Values estimated by a neural network for possibly hypothetical materials (not first-principles results)

When PaHI6 (space group C2/m) (at 300 K) is calculated with ML-r²SCAN+rVV10, the phonon thermal conductivity κ<sub>ph</sub> in grains of size 100 nm is 0.5 W/(m·K). When Cs3Na9Li9Y6SnF43 (space group P-1) (at 300 K) is calculated with ML-r2SCAN meta-GGA, the phonon thermal conductivity κ<sub>ph</sub> in grains of size 100 nm is 0.9 W/(m·K). When MgGaSe3 (space group I4/m) (at 300 K) is calculated with ML-r²SCAN+rVV10, the phonon thermal conductivity κ<sub>ph</sub> in grains of size 100 nm is 1.9 W/(m·K). When PbNiO<sub>3</sub> (space group P-1) (evaluated at temperature T = 300 K) is calculated with ML-r²SCAN+U, the phonon thermal conductivity κ<sub>ph</sub> in grains of size 100 nm is 3.7 W/(m·K). When Na<sub>3</sub>AlP<sub>2</sub> (space group Ibam) (evaluated at temperature T = 300 K) is calculated with ML-r2SCAN meta-GGA, the phonon thermal conductivity κ<sub>ph</sub> in grains of size 100 nm is 1.3 W/(m·K). We ran ML-r2SCAN meta-GGA on orthorhombic Dy<sub>2</sub>TiO<sub>5</sub> (evaluated at temperature T = 300 K) and found that its phonon thermal conductivity κ<sub>ph</sub> in grains of size 100 nm is 4.1 W/(m·K). When SmMnPO<sub>6</sub> (space group P312) (evaluated at temperature T = 300 K) is calculated with ML-r²SCAN+U, the phonon thermal conductivity κ<sub>ph</sub> in grains of size 100 nm is 7 W/(m·K). When Mo2WSe6 (space group Cmcm) (at 300 K) is calculated with ML-r2SCAN meta-GGA, the phonon thermal conductivity κ<sub>ph</sub> in grains of size 100 nm is 12 W/(m·K). When Cs<sub>2</sub>TlCrF<sub>6</sub> (space group Fm-3m) (evaluated at temperature T = 300 K) is calculated with ML-r²SCAN+U, the phonon thermal conductivity κ<sub>ph</sub> in grains of size 100 nm is 0.9 W/(m·K). We ran ML-r2SCAN meta-GGA on CeY<sub>3</sub>Er<sub>2</sub>ZnS<sub>10</sub> (space group R3m) (evaluated at temperature T = 300 K) and found that its phonon thermal conductivity κ<sub>ph</sub> in grains of size 100 nm is 1.7 W/(m·K). When VO2 (space group C2/m) (at 300 K) is calculated with ML-r²SCAN+U, the phonon thermal conductivity κ<sub>ph</sub> in grains of size 100 nm is 10 W/(m·K). When CaSiO3 (space group Pnma) (at 300 K) is calculated with ML-r2SCAN meta-GGA, the phonon thermal conductivity κ<sub>ph</sub> in grains of size 100 nm is 8 W/(m·K). We ran ML-r²SCAN+U on NbMnO<sub>4</sub> (space group Fdd2) (evaluated at temperature T = 300 K) and found that its phonon thermal conductivity κ<sub>ph</sub> in grains of size 100 nm is 5 W/(m·K). We ran ML-r2SCAN meta-GGA on Sr<sub>2</sub>Cu(BO<sub>3</sub>)<sub>2</sub> (space group C2/m) (evaluated at temperature T = 300 K) and found that its phonon thermal conductivity κ<sub>ph</sub> in grains of size 100 nm is 2.7 W/(m·K). When H<sub>26</sub>C<sub>22</sub>N<sub>16</sub>O<sub>7</sub> (space group C2) (evaluated at temperature T = 300 K) is calculated with ML-r2SCAN meta-GGA, the phonon thermal conductivity κ<sub>ph</sub> in grains of size 100 nm is 1.2 W/(m·K). When Cd<sub>6</sub>In<sub>4</sub>Te<sub>9</sub>Se<sub>3</sub> (space group C2) (evaluated at temperature T = 300 K) is calculated with ML-r²SCAN+rVV10, the phonon thermal conductivity κ<sub>ph</sub> in grains of size 100 nm is 1.2 W/(m·K).